Estimates, from a fitted model

compound | ML-estimated volume per atom [Å³]
Zn3Se2O9 13.03
BaPtAl2 23.4
PbP2C16Br4 20.9
CuAs7VS7Br 23.4
SrEu6Si3Fe6H2O26 (P6mm) 11.75
Sm11Sn3C8 21.3
As2H6Cu3OF14 11.50
Fe2As4Pb3O16 13.79
LiAg2As3H2O10 12.23
Cs3Ba3.95Sr0.05C3O9F5 18.23
BCu3(OH)6Cl3 11.23
Y2GeCo3 (P6_3/mmc) 16.52
Ge7Ru3 15.74
Tm4W4O11 12.31
Ba3Li6Ta2S11 22.2
Ni0.45Mn1.55SiO4 11.17
I6K2NaV 38.6
NaK2Mo3BiO12 16.02
VH5PtC6O3 12.06
FeSe2O 19.70
Sc2FeNi5Si2 13.10
Tb2Se3 24.7
Ce3Si2O8Br 14.55
LiHoTe2 28.4